Predictions of a model fitted to DFT for real and hypothetical materials

[ML-r²SCAN] Ba4La2MgSb2O13 (space group Pca21): αV/3 at 300 K = 10.3 ×10⁻⁶ K⁻¹
[ML-r2SCAN, quasi-harmonic to first order] Y₃CeBi₄ (space group Cmmm): r²SCAN orientation-averaged coefficient of linear thermal expansion at 300 K = 10.7 ×10⁻⁶ K⁻¹
[ML-r²SCAN] Pt4S (space group P-421c): αV/3 at 300 K = 10.2 ×10⁻⁶ K⁻¹
[ML-r2SCAN, quasi-harmonic to first order] Na₈Ge₈SbAs₇ (space group P6₃mc): r²SCAN orientation-averaged coefficient of linear thermal expansion at 300 K = 18.5 ×10⁻⁶ K⁻¹